Machine-learning estimates, not calculations

Task: estimate the ML-predicted r2SCAN+rVV10 result for the TiAl (101)/N-terminated Ti$_{3}$AlN (001) (antiperovskite type) interface (remark: this method has passed no lab check, and failed one on pairs that react).
Answer: work of interfacial separation per unit area 3.07 J m-2

Q: What does ML-predicted r2SCAN+rVV10 give for R-3m Y2C(0001) on P3121 AlPO4(0001) (remark: this method failed a lab check: work of separation)?
A: The interface separation energy is 2.38 J m-2.